Approximate values from a learned model for possibly hypothetical materials:

| crystal | symmetry | system | theory | heat of solution with respect to the pure elemental solute [eV] |
|---|---|---|---|---|
| Pt | Fm-3m | dilute Ge solute | ML-r²SCAN | -0.72 |